Approximate values from a learned model for possibly hypothetical materials (not simulated directly)

At the ML-r2SCAN shifted to the HSE06 gap level, monoclinic K₂CS₃ [C2/c] shows a photon energy at which the direct absorption coefficient reaches 1 μm⁻¹ of 3.22 eV.

At the ML-r2SCAN+rVV10 shifted to the HSE06 gap level, monoclinic Al₂SnGe₇Pt₂Se₇ [P2₁] shows a photon energy at which the direct absorption coefficient reaches 1 μm⁻¹ of 1.25 eV.

At the ML-r2SCAN+rVV10 shifted to the HSE06 gap level, BiAl2GaS6 [P21/m] shows a photon energy at which the direct absorption coefficient reaches 1 μm⁻¹ of 3.32 eV.

According to ML-r2SCAN+rVV10 shifted to the HSE06 gap, triclinic K₃V₂CoPd₃O₁₂ [P1̄] has a photon energy at which the direct absorption coefficient reaches 1 μm⁻¹ of 2.55 eV.

At the ML-r2SCAN+rVV10 shifted to the HSE06 gap level, monoclinic LiTcBrCl₆ [C2] shows a photon energy at which the direct absorption coefficient reaches 1 μm⁻¹ of 2.65 eV.

According to ML-r2SCAN shifted to the HSE06 gap, monoclinic Ba₄Ta₆O₁₉ [P2₁] has a photon energy at which the direct absorption coefficient reaches 1 μm⁻¹ of 4.80 eV.

According to ML-r2SCAN shifted to the HSE06 gap, orthorhombic Sc₂SnSe₄ [Cmcm] has a photon energy at which the direct absorption coefficient reaches 1 μm⁻¹ of 1.79 eV.

According to ML-r2SCAN+U+rVV10 shifted to the HSE06 gap, C2MoF8 [P-1] has a photon energy at which the direct absorption coefficient reaches 1 μm⁻¹ of 3.00 eV.

According to ML-r2SCAN shifted to the HSE06 gap, triclinic K₂Al₂O(AsO₄)₂ [P1̄] has a photon energy at which the direct absorption coefficient reaches 1 μm⁻¹ of 6.40 eV.

At the ML-r2SCAN shifted to the HSE06 gap level, Ba5V3O12F [P63/m] shows a photon energy at which the direct absorption coefficient reaches 1 μm⁻¹ of 5.81 eV.

According to ML-r2SCAN+rVV10 shifted to the HSE06 gap, cubic Fr₂LiCuCl₆ [Fm3̄m] has a photon energy at which the direct absorption coefficient reaches 1 μm⁻¹ of 1.67 eV.

At the ML-r2SCAN shifted to the HSE06 gap level, tetragonal SnBi₂WO₉ [I4̄] shows a photon energy at which the direct absorption coefficient reaches 1 μm⁻¹ of 2.02 eV.

At the ML-r2SCAN+rVV10 shifted to the HSE06 gap level, triclinic AcHfSnHgSe₆ [P1] shows a photon energy at which the direct absorption coefficient reaches 1 μm⁻¹ of 1.21 eV.

According to ML-r2SCAN+rVV10 shifted to the HSE06 gap, rhombohedral NaSn₃AsTe₅ [R3m] has a photon energy at which the direct absorption coefficient reaches 1 μm⁻¹ of 0.78 eV.

According to ML-r2SCAN+rVV10 shifted to the HSE06 gap, C18H26Br4O10S2 [P-1] has a photon energy at which the direct absorption coefficient reaches 1 μm⁻¹ of 4.40 eV.

At the ML-r2SCAN+rVV10 shifted to the HSE06 gap level, Na3Li3HfTh2S9 [P21] shows a photon energy at which the direct absorption coefficient reaches 1 μm⁻¹ of 3.26 eV.

At the ML-r2SCAN shifted to the HSE06 gap level, monoclinic ZnP₄ [P2₁/c] shows a photon energy at which the direct absorption coefficient reaches 1 μm⁻¹ of 1.41 eV.

At the ML-r2SCAN shifted to the HSE06 gap level, monoclinic SrMgF₄ [C2/c] shows a photon energy at which the direct absorption coefficient reaches 1 μm⁻¹ of 9.20 eV.

According to ML-r2SCAN+rVV10 shifted to the HSE06 gap, monoclinic Cs₂As₃ [P2₁/m] has a photon energy at which the direct absorption coefficient reaches 1 μm⁻¹ of 1.22 eV.

At the ML-r2SCAN shifted to the HSE06 gap level, monoclinic Cs₂AlP₃O₁₀ [P2₁/c] shows a photon energy at which the direct absorption coefficient reaches 1 μm⁻¹ of 8.02 eV.

According to ML-r2SCAN+rVV10 shifted to the HSE06 gap, As2PtSeI2 [Pm] has a photon energy at which the direct absorption coefficient reaches 1 μm⁻¹ of 1.52 eV.

At the ML-r2SCAN shifted to the HSE06 gap level, orthorhombic Rb₂SnF₆ [Immm] shows a photon energy at which the direct absorption coefficient reaches 1 μm⁻¹ of 7.96 eV.

At the ML-r2SCAN shifted to the HSE06 gap level, triclinic RbGaH₃ [P1̄] shows a photon energy at which the direct absorption coefficient reaches 1 μm⁻¹ of 4.50 eV.

At the ML-r2SCAN shifted to the HSE06 gap level, monoclinic AgPtP₃ [C2/m] shows a photon energy at which the direct absorption coefficient reaches 1 μm⁻¹ of 1.12 eV.